Estimated by a model fitted to DFT

Within ML-predicted HSE06 hybrid DFT, a missing hafnium atom adjacent to the nitrogen interstitial in ferroelectric orthorhombic hafnium dioxide is found to have a pairing energy ((V_Hf-N_i)^{•} formed from V_Hf′ + N_i^{••}, energy released on pairing) of 4.53 eV.

Within ML-HSE06 hybrid DFT, arsenic at the nitrogen position adjacent to carbon at the aluminum position in wurtzite aluminium nitride is found to have a pairing energy ((As_N-C_Al)′′ formed from As_N^{×} + C_Al′′, energy released on pairing) of 2.49 eV.

Aluminum at the silicon position adjacent to antimony at the silicon position in zinc blende SiGe (space group F-43m) (long-range-ordered alloy) was studied in ML-estimated HSE06 hybrid DFT, where its pairing energy (neutral pair from neutral constituents, energy released on pairing) equals 1.36 eV.

Within ML-HSE06 hybrid DFT, boron at the silicon position adjacent to the iron interstitial in alpha-quartz silicon dioxide (space group P3221) is found to have a pairing energy ((B_Si-Fe_i)^{•} formed from B_Si^{×} + Fe_i^{•}, energy released on pairing) of 3.04 eV.

Silicon at the oxygen position adjacent to the hydrogen interstitial in bixbyite indium sesquioxide was studied in ML-estimated HSE06 hybrid DFT, where its pairing energy ((Si_O-H_i)^{•••••} formed from Si_O^{••••} + H_i^{•}, energy released on pairing) equals -0.98 eV.

Ga on Al's site next to In on Al's site in alpha-Al2O3 (space group R-3c) was studied in ML-estimated HSE06 hybrid DFT, where its pairing energy (Fermi energy at the valence band edge, energy released on pairing) equals -0.12 eV.

A substitutional palladium dopant adjacent to a substitutional palladium dopant in diamond cubic elemental silicon was studied in ML-predicted HSE06 hybrid DFT, where its pairing energy (Fermi energy at mid-gap, energy released on pairing) equals 1.27 eV.

Within ML-estimated HSE06 hybrid DFT, indium at the gallium position adjacent to oxygen on the gallium site in beta-gallia (space group C2/m) is found to have a pairing energy ((In_Ga-O_Ga)′ formed from In_Ga^{×} + O_Ga′, energy released on pairing) of 0.37 eV.

Be on C's site next to interstitial Na in 4H-SiC (space group P63mc) was studied in surrogate HSE06 hybrid DFT, where its pairing energy ((Be_C-Na_i)′ formed from Be_C′′ + Na_i^{•}, energy released on pairing) equals 1.58 eV.